Estimates from a network trained on simulations for materials that may not exist (not first-principles results).

an ML model of a dielectric-dependent hybrid + SOC gives β-AlIn0.25Ga0.75O3/β-AlGaO3 on β-Al1.5In0.25Ga0.25O3(010) (remark: this method failed a lab check) a VBO (β-AlIn0.25Ga0.75O3 relative to β-AlGaO3) of -0.06 eV.
ML-DFT-r2SCAN predicts that melt-quenched amorphous (GeO2)0.454(In2O3)0.227(SnO2)0.209(ZnO)0.11 (remark: a learned potential made the glass) has a static dielectric constant ε_0 of 12.7.
ML-DFT-r2SCAN predicts that Ga on amorphous HfSiO4 (remark: a learned potential made the glass; this method failed a lab check) has an eWF of 4.26 eV.
ML-r²SCAN+rVV10 predicts that melt-quenched amorphous Zr27As73 (at.%) (remark: a learned potential made the glass) has an energy of formation ΔE_f of -0.62 eV per atom.
ML-DFT-r2SCAN gives a (110)-oriented triclinic Ag13Pt27 surface [P1] an E_surf of 1.47 J m⁻².
ML-r²SCAN+rVV10 predicts that monoclinic As2Ca12Mg6S9Sb4 [C2/m] has a B_0 of 53 GPa.
ML-DFT-r2SCAN gives a (30-1)-oriented monoclinic Ca3CdO8 surface [P2] (from the bulk band edges) an ionisation energy of 4.92 eV.
ML-DFT-r2SCAN gives Ca5MgSe6 [C2/m] an ε_s of 12.8.
ML-DD-r²SCANH with spin-orbit coupling gives orthorhombic CdGeS4Sr [C2221] a predicted electronic band gap of 3.87 eV.
ML-DFT-r2SCAN predicts that a (001)-oriented tetragonal AuLaSb2 surface [P4/nmm] has a work function of 4.80 eV.
ML-DFT-r2SCAN predicts that a (10-11)-oriented trigonal AuBe19S19 surface [P3] has an E_surf of 0.72 J m⁻².
ML-DFT-r2SCAN predicts that a (100)-oriented cubic F6NaRb2Y surface [Fm-3m] has an E_surf of 0.41 J m⁻².
ML-r²SCAN+U predicts that a (100)-oriented tetragonal FeO6SbTi surface [P42nm] (from the bulk band edges) has an ionisation energy of 8.23 eV.
ML-DFT-r2SCAN predicts that CaAg2O4 [I41/a] has a hole eff. mass of 5.3 m_0.
ML-DFT-r2SCAN gives an Os3Sc gate on a-HfO2, with 2 interfacial O atoms per nm² (remark: a learned potential made the glass) an unrelaxed work of adhesion of 3.69 J m⁻².
an ML model of a learned potential predicts that melt-quenched amorphous Ga8Sb20Se72 (at.%) has a volumetric mass density of 4.91 g cm⁻³.
ML-r²SCAN+rVV10 gives tetragonal AgIPd4Zn [P42/ncm] an ω_p of 3.66 eV.
an ML model of a learned potential gives glassy SiYLaON (26.8 at.% Si, 6.1 at.% Y, 5.4 at.% La, 43.9 at.% O and 17.9 at.% N) a volumetric mass density of 3.69 g cm⁻³.
ML-DFT-r2SCAN predicts that a crystalline BaAg gate on a-HfO2 (remark: a learned potential made the glass; this method failed a lab check) has an eWF of 3.29 eV.
ML-DFT-r2SCAN predicts that In-doped Rh at 850 K has a free energy change per solute atom on segregation from the bulk to grain boundaries of -0.52 eV.
ML-DFT-r2SCAN predicts that monoclinic Ga2HfNi3Si4Sr3Zn2 [C2] has a predicted electronic band gap of 0.00 eV.
ML-DFT-r2SCAN gives the CdTe(110)/Al interface an interfacial energy of 0.85 J m⁻².
ML-DFT-r2SCAN predicts that a neutral missing O atom (V_O) in rhombohedral LaO6Sc3 [R3] (under oxygen-rich conditions) has a defect formation enthalpy ΔH_f of 6.88 eV.
ML-r²SCAN+rVV10 predicts that the (110) surface of BaHfCl6 [C2/c] has an E_surf of 0.23 J m⁻².